* LiCd₂GaS₄ in I4̄, No. 82: ML-r²SCAN+rVV10 hole density of states mass 1.99 m_e
* CaHgSiS₄ in Ama2, No. 40: ML-r²SCAN+rVV10 hole density of states mass 1.73 m_e
* P₁₂H₅Cl₅ in P1̄, No. 2: ML-r²SCAN+rVV10 hole density of states mass 4.0 m_e
* NdV₂O₆(IO₃) in Pbcm, No. 57: ML-r²SCAN hole density of states mass 7.2 m_e
* Ba2ZrTe2Se2 in P21/m: ML-r²SCAN+rVV10 hole density of states mass 0.85 m_e
* Sr₄ON₂ in Pnma, No. 62: ML-r²SCAN hole density of states mass 5.8 m_e
* TiTe2S6 in C2/m: ML-r²SCAN+rVV10 hole density of states mass 1.04 m_e
* CsLa₂Cl₇ in P2₁/m, No. 11: ML-r²SCAN+rVV10 hole density of states mass 6.8 m_e
* KCoZrS3 in P21/m: ML-r²SCAN hole density of states mass 6.3 m_e
* TlCuNpTe₃ in Cmcm, No. 63: ML-r²SCAN+rVV10 hole density of states mass 1.59 m_e
* Cs2US4 in I4/mmm: ML-r²SCAN+rVV10 hole density of states mass 2.13 m_e
* Tl2Re6S11 in R-3c: ML-r²SCAN hole density of states mass 3.36 m_e
* Cs₁₃LiIn₃Hg₂Cl₂₁ in C2/m, No. 12: ML-r²SCAN+rVV10 hole density of states mass 8.6 m_e
* NaHO(PO4) in P21/c: ML-r²SCAN+U hole density of states mass 16.1 m_e
* CsNaThBr₆ in P3̄1c, No. 163: ML-r²SCAN+rVV10 hole density of states mass 20.8 m_e
* Sn2SBr2 in Cmcm: ML-r²SCAN+rVV10 hole density of states mass 0.79 m_e
* CoH₁₀As₄O₁₆ in P1̄, No. 2: ML-r²SCAN+U+rVV10 hole density of states mass 12.5 m_e
* Sr₄Cd₂WMoO₁₂ in P4/m, No. 83: ML-r²SCAN hole density of states mass 4.3 m_e
* MgTa₃V₅O₁₆ in P1, No. 1: ML-r²SCAN+U hole density of states mass 8.7 m_e
* Al₃CrFe₂O₉ in Pnma, No. 62: ML-r²SCAN hole density of states mass 7.6 m_e
* Li₂PtS₃ in Pmn2₁, No. 31: ML-r²SCAN+rVV10 hole density of states mass 2.78 m_e
* ordered Mg₀.₂Zn₀.₈Se in Cmc2₁, No. 36: ML-r²SCAN hole density of states mass 1.69 m_e
* YAsSe3 in R-3: ML-r²SCAN+rVV10 hole density of states mass 2.63 m_e
* Ba₃ZrO₅ in I4/mcm, No. 140: ML-r²SCAN+rVV10 hole density of states mass 3.67 m_e